Output of a DFT surrogate for materials that may not exist (not calculations):

Formula; Theory; Remark; Barrier height ΦBn [eV]
LaBi(100) contact on CuGaS₂(103); ML-r2SCAN+rVV10 with HSE06 band edges; this method failed a lab check; 1.09
Cu(111) contact on MgB₇(011); ML-r2SCAN+rVV10 with HSE06 band edges; this method failed a lab check; 1.26
Pm-3m FeNi3(111) on P4/nmm LaOBr(001); ML-r2SCAN+rVV10 with HSE06 band edges; this method failed a lab check; 1.44
Hf₅Ge₃(0001) contact on rhombohedral MoS₂(0001); ML-r2SCAN+rVV10 with HSE06 band edges; this method failed a lab check; 0.58
NbAs(103) contact on ZrOS(110); ML-r2SCAN+rVV10 with HSE06 band edges; this method failed a lab check; 1.14
I4/mmm Hf3Te2(001) on R-3c LaAlO3(10-11), fit 4; ML-r2SCAN+rVV10 with HSE06 band edges; this method failed a lab check; 2.18
Cmcm Pd3Te2(010) on I-42d CaGeN2(100); ML-r2SCAN+rVV10 with HSE06 band edges; this method failed a lab check; 2.59
Ti(0001) contact on BaGeF₆(11-20); ML-r2SCAN+rVV10 with HSE06 band edges; this method failed a lab check; 1.28